Estimates, from a fitted model

Columns: ML-estimated E_g [eV]; ML-estimated compression modulus [gigapascals]
K2ZrSe2.1Te0.9 | 1.47, 23
Ba3MoSb2O10 | 2.98, 75
Mg0.1Ga2S2.9 | 3.12, 48
Cs2ZnGe3Se4.8Te3.2 | 1.61, 18
Sc3Si2ClO8 | 5.93, 140
Co12In2S3N20 | 0.88, 160
Lu0.99Ce0.01PO4 | 8.74, 170
Sr2FeReO6 | 0.46, 170
Ba0.42Sr1.58ZnWO6 | 3.63, 140
Ge3C | 0.98, 110
CsYMo2O8 | 3.84, 43
CsCe2Cu0.25Ag0.75Se4 [Cmcm] | 1.62, 36
Pr2PBr3 | 1.85, 32
AgK2PS4 | 2.79, 23
Fe2B0.8Sb0.2P3Se12 | 1.56, 24
NaY(TeO3)2 | 3.88, 40
Zn0.2Mg0.8SO4 | 7.77, 63
AgP5S8 | 2.15, 22
Ba7LiB9S21 | 3.32, 30
La3InO6 | 4.36, 130
Li3As0.1P0.9O4 | 7.48, 67
Pr6Se4N3Cl | 1.87, 69
K4SiSe2O10 | 4.96, 33
MgAl3In3GeP8 | 2.13, 76
Sr2MgMo0.8W0.2O6 | 2.74, 140
orthorhombic LiAg3S2 [Pbcn] | 1.37, 54
Zn3CoO4 | 3.12, 150
BaYC4N7 | 4.27, 59
La3YSe6 | 1.41, 67
Cd3As0.67P1.33 | 0.34, 61
rhombohedral Mn2.55Ba0.45WO6 [R3] | 2.62, 130
Li3ErGe2O7 | 5.51, 90